None of the values below was calculated or measured; each is a machine-learned estimate of what the named method would yield. Some random noise has been added.

Question: For a Te–S defect pair (Te_{N}–S_{N}) in β-Si3N4, what is the pairing energy (> 0 is attractive) for neutral defects in surrogate hybrid DFT (HSE06)? Answer: about 0.41 eV.
Our surrogate hybrid DFT (HSE06) estimate of the E_bind (neutral pair from neutral constituents, > 0 is attractive) for the Se_O-Zr_Ti associate in tetragonal TiSrO3 is 0.19 eV.
For interstitial F next to interstitial Hf in zinc-blende ZnS (F-43m), the binding energy (positive if they attract) (between neutral defects) at the surrogate hybrid DFT (HSE06) level of theory is 3.8 eV.
The pair binding energy (energy released on pairing) for neutral pair from neutral constituents for In on La's site next to interstitial Mo in hexagonal La2O3 (P-3m1), according to surrogate hybrid DFT (HSE06), is 1.6 eV.
Property: segregation energy (dopant energy at the best interface site minus that inside the semiconductor); system: the Li interstitial at the Al2Mg2O5/Si(001) interface (remark: an idealized interface; a learned potential made the glass); surrogate DFT (r2SCAN) value: -1.45 eV.
If you need the interfacial work of separation for Ta(110) deposited over F impurities at 3.4e14 cm⁻² on MgO(110) (remark: this method failed a lab check: a work of adhesion's change between two substrates), surrogate r2SCAN+rVV10 gives 1.9 J/m².
At the surrogate hybrid DFT (HSE06) level, the complex binding energy (neutral pair from neutral constituents, positive = bound) for a defect pair of Nb in an interstitial position and Co in an interstitial position in CdTe is about 2.6 eV.
Q: What is the surrogate DFT (r2SCAN) interfacial segregation energy for TiAl3 on Si(111) with an extra Li atom between lattice sites at the interface (remark: an idealized interface)? A: -0.8 eV.
The surrogate DFT (r2SCAN) functional places the interfacial dopant segregation energy for ErAu on Si(111) with substitutional Sn on the Si site at the interface (remark: an idealized interface) at -0.7 eV.
What does surrogate hybrid DFT (HSE06) give for the binding energy (positive if they attract) (between neutral defects) of a defect pair of a substitutional Cd atom and a substitutional Sr atom in Si-I? 1.85 eV.
Within surrogate hybrid DFT (HSE06), the binding energy (positive if they attract) (between neutral defects) for the (Zr_Ga + Wᵢ) complex in GaSb comes to 1.0 eV.
The table lists the surrogate r2SCAN+rVV10 relaxed work of separation (impurity left on the energetically preferred surface) for Pd(111) on MoC(10-10) with N at an areal density of 4.9 nm^-2 where the two meet (remark: this method has passed no lab check, and failed one on pairs that react) as 3.16 J/m².
In the case of H at an interstitial site at the plane of contact between Ta5Si3 and SiGe(001) (remark: an idealized interface), the dopant segregation energy (positive if the dopant prefers the semiconductor interior to every interface site) from surrogate DFT (r2SCAN) is -1.3 eV.
Within the surrogate hybrid DFT (HSE06) approximation, the binding energy (positive if they attract) (between neutral defects) for the (P_{Ge}–Fᵢ) defect complex in zinc-blende Si₀.₅Ge₀.₅ (ordered alloy) takes the value 1.5 eV.
According to surrogate hybrid DFT (HSE06), the interstitial trapping energy (energy before capture minus energy after, neutral charge states throughout) for C at an interstitial site trapped by a vacancy with two Bi on neighbouring lattice sites in Si equals 3.2 eV.
Based on surrogate hybrid DFT (HSE06), the association energy for neutral pair from neutral constituents (positive = bound) for Hf_{Ge}-Au_{Ge} in zinc-blende SiGe (ordered alloy) is estimated at 0.45 eV.
